| Crystal | Space group | Theory | Interband ε$_{2}$ at 1.25 eV |
|---|---|---|---|
| ScCoGaCu$_{4}$ | P4/mmm, no. 123 | ML-r2SCAN meta-GGA | 29.6 |